{"formula": "Y2RuAl (311)", "sg": "Fm-3m, No. 225", "xc": "ML-r²SCAN", "surface energy [J/m²]": 1.25}
{"formula": "SrAu2Ga (101)", "sg": "Pnma, No. 62", "xc": "ML-r2SCAN+rVV10", "surface energy [J/m²]": 0.88}
{"formula": "Sc5Ta4Nb2Mo3Os10 (112)", "sg": "C2/m, No. 12", "xc": "ML-r²SCAN", "surface energy [J/m²]": 2.87}
{"formula": "Th2Cu3PC15N (10-10)", "sg": "P6_3/mmc, No. 194", "xc": "ML-r2SCAN+rVV10", "surface energy [J/m²]": 1.67}
{"formula": "Hf3Mg2Au6 (331)", "sg": "P-43m, No. 215", "xc": "ML-r²SCAN", "surface energy [J/m²]": 1.41}
{"formula": "BeTe", "sg": "I-43m", "case": "(411) surface", "xc": "ML-r2SCAN+rVV10", "surface energy [J/m²]": 0.72}
{"formula": "GaPb2Sb", "sg": "I-42d", "case": "(110) surface", "xc": "ML-GGA-PBEsol", "surface energy [J/m²]": 0.39}
{"formula": "CdGaAlSiAs4 (201)", "sg": "P222_1, No. 17", "xc": "ML-r²SCAN", "surface energy [J/m²]": 0.70}